Compound & Theory & Remark & Estimated Tauc optical gap [eV] \\
\hline
amorphous W$_{0.54}$La$_{0.34}$Si$_{0.12}$O$_{2.37}$ & ML-r2SCAN with HSE06's shift & a learned potential made the glass; this method failed a lab check & 4.45 \\
amorphous Al79La15Ti6 oxide & ML-r2SCAN with HSE06's shift & a learned potential made the glass; this method failed a lab check & 4.66 \\
amorphous Ta46Te35Zr19 oxide & ML-r2SCAN with HSE06's shift & a learned potential made the glass; this method failed a lab check & 4.13 \\
amorphous silicon zirconium calcium germanium oxynitride (Si$_{0.6}$Zr$_{0.27}$Ca$_{0.09}$Ge$_{0.04}$O$_{1.12}$N$_{0.527}$) & ML-r2SCAN with HSE06's shift & a learned potential made the glass; this method failed a lab check & 4.04 \\
amorphous silicon barium aluminum boron oxynitride (Si$_{0.49}$Ba$_{0.36}$Al$_{0.11}$B$_{0.04}$O$_{0.953}$N$_{0.408}$) & ML-r2SCAN with HSE06's shift & a learned potential made the glass; this method failed a lab check & 4.55 \\
amorphous silicon aluminum oxynitride (Si$_{0.82}$Al$_{0.18}$O$_{0.764}$N$_{0.764}$) & ML-r2SCAN with HSE06's shift & a learned potential made the glass; this method failed a lab check & 5.21 \\
amorphous Sr$_{0.53}$Nb$_{0.47}$O$_{1.7}$ & ML-r2SCAN with HSE06's shift & a learned potential made the glass; this method failed a lab check & 4.80 \\
amorphous La$_{0.93}$Zr$_{0.07}$O$_{1.53}$ & ML-r2SCAN with HSE06's shift & a learned potential made the glass; this method failed a lab check & 4.91 \\